{"formula": "Se61Si17Te14S8 glass", "xc": "an ML model of a learned potential", "ρ [g/cm³]": 3.72}
{"formula": "BaLaON", "sg": "No. 29", "xc": "ML-DFT-r2SCAN", "predicted VBM–CBM gap [eV]": 1.48}
{"formula": "hexagonal yttrium diboride (11-20)/trigonal AgScSe2(10-14) stack", "xc": "ML-r²SCAN+rVV10", "remark": "this method failed a lab check", "work of separation W_sep [J m⁻²]": 1.77}
{"formula": "Hg3Al2N4(100)", "sg": "No. 15", "xc": "ML-r²SCAN+rVV10", "IP [eV]": 5.24}
{"formula": "CsRb2AcI6", "sg": "No. 146", "xc": "ML-r²SCAN+rVV10", "predicted VBM–CBM gap [eV]": 4.37}
{"formula": "Ti5Mn2GaCoSe14", "sg": "P4122", "case": "(103) surface", "xc": "ML-DFT-r2SCAN", "surface energy γ [J m⁻²]": 0.43}
{"formula": "tetragonal tin(110)/fcc copper(100) stack, coincidence cell 3", "xc": "ML-r²SCAN+rVV10", "remark": "this method failed a lab check", "work of separation W_sep [J m⁻²]": 2.21}
{"formula": "SiO2-BaO-Al2O3 glass (molar ratio 52.6:33.1:14.3)", "xc": "ML-r²SCAN+rVV10", "remark": "a learned potential made the glass", "ΔE_f [eV per atom]": -3.19}
{"formula": "tetragonal CuBSe2(101)/indium monoselenide (0001) (P-6m2) stack", "xc": "ML-r²SCAN+rVV10", "remark": "this method failed a lab check", "work of separation W_sep [J m⁻²]": 0.35}
{"formula": "a-Sc2O3/1L-MoS2 heterojunction", "xc": "ML-r²SCAN with hybrid band edges", "remark": "a learned potential made the glass; this method failed a lab check", "electron injection barrier [eV]": 2.79}
{"formula": "Mg3Al13Ag2Ge(110)", "sg": "No. 225", "xc": "ML-DFT-r2SCAN", "E_vac − E_F [eV]": 4.06}
{"formula": "SrPb2BiAuS5", "sg": "Cm", "case": "temperature: 300", "xc": "ML-DFT-r2SCAN", "average LTC at 300 K excluding isotope scattering, from r2SCAN Boltzmann transport calculations [W/m-K]": 0.70}
{"formula": "Cu2TeCl6", "sg": "No. 162", "xc": "ML-DD-r²SCANH with spin-orbit coupling", "predicted VBM–CBM gap [eV]": 2.33}
{"formula": "ZnBe4Se5", "sg": "No. 5", "case": "Be_Se center", "xc": "ML-r²SCAN+rVV10 with HSE06 band edges", "remark": "further charges may be stable", "(0/1+) thermodynamic transition level above the valence band edge [eV]": 1.88}
{"formula": "Si0.75Ge0.25/In0.3125Al0.25Ga0.4375P heterostructure, strained to GaAs (110)", "xc": "ML-HSE06 + SOC", "remark": "this method failed a lab check", "conduction-band edge of the second layer above that of the first layer [eV]": 0.51}
{"formula": "Sc2V2C3", "sg": "No. 123", "xc": "ML-DFT-r2SCAN", "bulk modulus K [GPa]": 176}
{"formula": "diyttrium tricarbonate", "sg": "No. 199", "case": "Mg_Y center, in the growth regime where the defect forms most readily", "xc": "ML-r²SCAN with HSE06 band edges", "remark": "further charges may be stable", "formation energy ΔE_f with the Fermi level at the center of the bandgap [eV]": 0.07}
{"formula": "indium metal", "sg": "No. 139", "case": "dilute limit of S doping", "xc": "ML-DFT-r2SCAN", "heat of solution with respect to the pure elemental solute [eV]": 0.11}
{"formula": "GaAsSe3", "sg": "R3m", "xc": "ML-G0W0 with spin-orbit coupling", "predicted VBM–CBM gap [eV]": 0.73}
{"formula": "U2Os2O7", "sg": "No. 227", "case": "V_O (q = 0) center, O-rich growth conditions", "xc": "ML-DFT-r2SCAN", "defect formation enthalpy ΔH_f [eV]": 4.57}
{"formula": "amorphous Ge24Al5As5S49Se17", "xc": "an ML model of a learned potential", "ρ [g/cm³]": 2.91}
{"formula": "crystalline Mo3NbC4 on amorphous HfO2", "xc": "ML-DFT-r2SCAN", "remark": "a learned potential made the glass; this method failed a lab check", "metal gate effective work function [eV]": 4.31}
{"formula": "In0.6875Ga0.3125As0.3125P0.6875/In0.125Al0.3125Ga0.5625As0.8125P0.1875 heterostructure, strained to GaAs (110)", "xc": "ML-HSE06 + SOC", "remark": "this method failed a lab check", "valence-band edge of the first layer above that of the second layer [eV]": 0.08}
{"formula": "CuZn(110)/rutile-structured germanium dioxide (100)", "xc": "ML-r²SCAN+rVV10", "remark": "this method failed a lab check", "work of separation W_sep [J m⁻²]": 0.67}
{"formula": "AuAlSi2", "sg": "No. 11", "xc": "ML-DFT-r2SCAN", "rigidity modulus [GPa]": 40.4}
{"formula": "bilayer Nb2PdS6", "xc": "ML-r²SCAN+rVV10", "remark": "this method failed a lab check", "ideal work of separation [J m⁻²]": 0.350}
{"formula": "In0.375Ga0.625As/Al0.625Ga0.375As0.0625Sb0.9375 on InAs(001)", "xc": "ML-HSE06 + SOC", "remark": "this method failed a lab check", "valence-band edge of the first layer above that of the second layer [eV]": -0.10}
{"formula": "SnSe2", "sg": "Fd-3m", "case": "(111) surface, from the bulk band edges", "xc": "ML-DFT-HSE06", "IP [eV]": 6.08}
{"formula": "bilayer TaS2Br2", "xc": "ML-r²SCAN+rVV10", "remark": "this method failed a lab check", "ideal work of separation [J m⁻²]": 0.224}
{"formula": "In0.375Ga0.625As0.0625Sb0.9375/AlAs0.3125Sb0.6875 heterostructure, strained to InP (001)", "xc": "ML-HSE06 + SOC", "remark": "this method failed a lab check", "conduction-band edge of the second layer above that of the first layer [eV]": 0.22}
{"formula": "Y17BiSc6O36(111)", "sg": "No. 1", "xc": "ML-DFT-r2SCAN", "surface energy γ [J m⁻²]": 1.14}
{"formula": "Ga53S29Ge18 glass", "xc": "ML-r²SCAN with HSE06's shift", "remark": "a learned potential made the glass; this method failed a lab check", "predicted Tauc band gap [eV]": 0.94}